README: all listed values are machine-learned estimates of what the stated method would give and should not be cited as calculations or measurements. Some random noise has been added.

Within ML-DFT-r2SCAN, the work of separation (relaxed separated slabs minus the joined interface, per unit area, with the impurity on its preferred side) for an overlayer of Li(110) on N-terminated Ta₂N(1̄21̄1) with 0.17 ML of sulfur at the buried interface (remark: not checked against measurements) comes to about 2.1 J m⁻².
With ML-DFT-HSE06, the binding energy (positive if they attract) (between neutral defects) for a defect pair of substitutional Bi on the O site and vanadium in an interstitial position in ZnO (zinc monoxide) is about 2.2 eV.
ML-DFT-HSE06 puts the complex binding energy for neutral pair from neutral constituents (energy cost of separating the pair) for a defect pair of an interstitial manganese atom and an interstitial tantalum atom (Mnᵢ–Taᵢ) in 3C-silicon carbide (F4̄3m) at about 2.6 eV.
Modelling an extra sulfur atom between lattice sites held at a vacant site bordered by four Be in substitutional positions in diamond cubic Si (Fd-3m) with ML-DFT-HSE06, one finds that the interstitial trapping energy (energy before capture minus energy after, neutral charge states throughout) is 5.61 eV.
With the ML-DFT-HSE06 functional, the binding energy of the complex (neutral pair from neutral constituents, positive = bound) for fluorine at the oxygen position complexed with the nickel interstitial (F_{O}–Ni_{i}) in cassiterite (tin dioxide) works out to about -0.39 eV.
The ML-r2SCAN+rVV10 data give the separation energy per unit area (after relaxation, impurity kept on the side that minimizes the energy) for Ni(111) on RuO₂(110) with a sheet density of 3.8e14 sulfur atoms per cm² trapped beneath the film (remark: this method has passed no lab check, and failed one on pairs that react) as 1.2 J m⁻².
We consider the Ru(0001)/Si-terminated La₂SiO₅(010) stack with 8.1e14 atoms/cm² of sulfur between the layers (remark: this method failed a lab check: a work of adhesion's change between two substrates), for which the ML-r2SCAN+rVV10 work of separation is 0.57 J m⁻².
[ML-DFT-HSE06] The pair binding energy for neutral pair from neutral constituents (energy released on pairing) for a vacancy of Ge next to Nb on Ge's site in zinc-blende SiGe (F-43m, an ordered alloy) is 2.35 eV.
We report the ML-DFT-HSE06 binding energy of the complex (neutral defects, energy cost of separating the pair) for a Li dopant on a Ga site next to interstitial Co (Li_Ga–Coᵢ) in GaAs as 2.02 eV.
For Sr(001) on Ti-terminated TiB₂(0001) with nitrogen at 11.7 atoms per nm² where the two meet (remark: this method has passed no lab check, and failed one on pairs that react), ML-r2SCAN+rVV10 gives the relaxed interfacial work of separation as about 2.4 J m⁻².
Property: relaxed interfacial work of separation; system: Tl(0001) deposited over boron at a coverage of 1/4 ML on CoSi(001) (remark: this method has passed no lab check, and failed one on pairs that react); ML-r2SCAN+rVV10 value: 1.6 J m⁻².
The ML-DFT-r2SCAN data give the dopant segregation energy for interstitial nickel at the interface of Si(001) with an overlayer of a-ScTaO₄ (remark: an idealized interface; a learned potential made the glass) as -0.08 eV.
In the case of a substitutional tellurium atom at the interface of Ge(110) with an overlayer of Ni₂Si (Co2Si type) (remark: an idealized interface), the segregation energy (best interface site versus semiconductor bulk, negative values favour pile-up) from ML-DFT-r2SCAN is -2.4 eV.
The value we adopt for the ML-DFT-HSE06 association energy (positive if bound) for neutral defects of a nearest-neighbor Ge_Zn–Ti_i pair in ZnO is 0.3 eV.
Using ML-DFT-HSE06, we find that the pairing energy (neutral pair from neutral constituents, positive if bound) for a defect pair of an antimony-for-germanium substitution and an yttrium-for-germanium substitution in zinc blende Si0.5Ge0.5 (an ordered alloy) is 1.2 eV.
The ML-DFT-r2SCAN data give the best-site segregation energy for the boron interstitial placed at the Hf₅Ga₃-on-Si(001) interface (remark: an idealized interface) as about -3.5 eV.
In the ML-DFT-r2SCAN description of OsB₂ on Ge(001) with magnesium occupying one Ge site at the interface (remark: an idealized interface), the segregation energy (best interface site versus semiconductor bulk, negative values favour pile-up) is about -2.4 eV.
This section concerns a defect pair of bismuth at a substitutional site and the vanadium interstitial in diamond-cubic germanium, whose pair binding energy for neutral pair from neutral constituents (energy released on pairing) in ML-DFT-HSE06 is 0.5 eV.
